MoN in contact with AlGaN2 (000-1) by ML-r²SCAN with HSE06 band edges (remark: this method failed a lab check) → electron injection barrier 2.50 eV
Ta2Ni in contact with Si (111) by ML-r²SCAN with HSE06 band edges (remark: this method failed a lab check) → electron injection barrier 0.51 eV
Cr3Ge in contact with ZnTe (001) by ML-r²SCAN with HSE06 band edges (remark: this method failed a lab check) → electron injection barrier 1.40 eV
Er5Si3 in contact with GaN (000-1) by ML-r²SCAN with HSE06 band edges (remark: this method failed a lab check; 4f levels left out) → electron injection barrier 0.54 eV
ZrNi2Ga in contact with H-terminated diamond (111) by ML-r²SCAN with HSE06 band edges (remark: this method failed a lab check) → electron injection barrier 4.58 eV
FeB4 in contact with Si (111) by ML-r²SCAN with HSE06 band edges (remark: this method failed a lab check) → electron injection barrier 0.52 eV
MgIr2 in contact with 3C-SiC (001) by ML-r²SCAN with HSE06 band edges (remark: this method failed a lab check) → electron injection barrier 0.60 eV
WIr in contact with GaAs (110) by ML-r²SCAN with HSE06 band edges (remark: this method failed a lab check) → electron injection barrier 0.51 eV
IrSi in contact with diamond (001) by ML-r²SCAN with HSE06 band edges (remark: this method failed a lab check) → electron injection barrier 4.78 eV
PdCu in contact with diamond (110) by ML-r²SCAN with HSE06 band edges (remark: this method failed a lab check) → electron injection barrier 4.00 eV
HfRh in contact with BeTe (001) by ML-r²SCAN with HSE06 band edges (remark: this method failed a lab check) → electron injection barrier 1.73 eV
PdPb2 in contact with GaN (10-10) by ML-r²SCAN with HSE06 band edges (remark: this method failed a lab check) → electron injection barrier 1.29 eV
HfZn2 in contact with Ga2AsSb (110) by ML-r²SCAN with HSE06 band edges (remark: this method failed a lab check) → electron injection barrier 0.02 eV
Lu on GaN(10-10) by ML-r²SCAN with HSE06 band edges (remark: this method failed a lab check) → electron injection barrier 0.67 eV
ScZn in contact with Ge (110) by ML-r²SCAN with HSE06 band edges (remark: this method failed a lab check) → electron injection barrier 0.43 eV
LaOs2 in contact with Si (110), with interfacial Pt by ML-r²SCAN with HSE06 band edges (remark: this method failed a lab check) → electron injection barrier 0.54 eV
Ti3Rh5 in contact with Ge (111) by ML-r²SCAN with HSE06 band edges (remark: this method failed a lab check) → electron injection barrier 0.60 eV
GdSi in contact with H-terminated diamond (001) by ML-r²SCAN with HSE06 band edges (remark: this method failed a lab check; 4f levels left out) → electron injection barrier 3.64 eV
ScB12 on c-BN(001) by ML-r²SCAN with HSE06 band edges (remark: this method failed a lab check) → electron injection barrier 3.05 eV
Ni2In3 on α-Ga2O3(0001) by ML-r²SCAN with HSE06 band edges (remark: this method failed a lab check) → electron injection barrier 1.42 eV
RhIn in contact with Ge (110) by ML-r²SCAN with HSE06 band edges (remark: this method failed a lab check) → electron injection barrier 0.61 eV
ScPd3 on H-terminated diamond(111) by ML-r²SCAN with HSE06 band edges (remark: this method failed a lab check) → electron injection barrier 4.48 eV
Pt2Ga3 on CdZnTe2(001) by ML-r²SCAN with HSE06 band edges (remark: this method failed a lab check) → electron injection barrier 0.65 eV
ZrH in contact with 6H-SiC (0001) by ML-r²SCAN with HSE06 band edges (remark: this method failed a lab check) → electron injection barrier 0.72 eV